At the ML-r²SCAN+rVV10 with HSE06 band edges level, H on S's site in LaPS4 (I41/acd) (remark: further charges may be stable) shows a (0/+) level relative to the valence band maximum of 1.70 eV.
At the ML-HSE06 with spin–orbit coupling level, the AlAsP (P content 43.75%)–AlGaAs (Al content 68.75%) heterointerface, (001) orientation, at the in-plane lattice constant of GaAs0.8125Sb0.1875 (remark: this method failed a lab check) shows a ΔE_v (first layer relative to the second layer) of -0.30 eV.
At the ML model of a dielectric-dependent hybrid with spin–orbit coupling level, AgNbO3/Ca0.5Pb0.5Sn0.5Ti0.5O3 on Ba0.5Pb0.5TiO3(001) (remark: this method failed a lab check) shows a ΔE_c (second layer relative to the first layer) of 1.53 eV.
At the ML-r²SCAN level, the (111) surface of RaSrAgSi3 (Fmmm) shows an E_vac − E_F of 2.77 eV.
At the ML-r²SCAN+rVV10 level, the platinum disulfide monolayer/rhenium(0001) interface shows an unrelaxed work of adhesion of 1.95 J m⁻².
At the ML-r²SCAN level, the (0001) surface of intermetallic HfTi4Re (P-3m1) shows a γ_surf of 1.98 J m⁻².
At the ML-r²SCAN+rVV10 level, F-43m CuBr(110) on Pm-3m SrTiO3(110) (remark: this method failed a lab check) shows a W_sep of 0.77 J m⁻².
According to ML-r²SCAN+D4, Sb1 Tb3 Te2 (P-3m1) (remark: 4f levels left out) has an estimated energy band gap of 0.00 eV.
According to ML-r²SCAN with HSE06's shift, melt-quenched amorphous ZnTeS (atomic ratio Zn:Te:S = 9:12:79) (remark: a learned potential made the glass; this method failed a lab check) has an estimated E_g (Tauc) of 1.49 eV.
According to ML-r²SCAN+rVV10, melt-quenched amorphous Sn31.9Al1.7O66.4 (remark: a learned potential made the glass) has a material density of 6.46 g/cc.
According to ML-r²SCAN, the (11-20) surface of TlZnInO4 (R3m) has a VBM depth below vacuum of 6.01 eV.
At the ML-r²SCAN level, Hf in Cu at 750 K shows a ΔG_seg (bulk → GB) of -0.83 eV.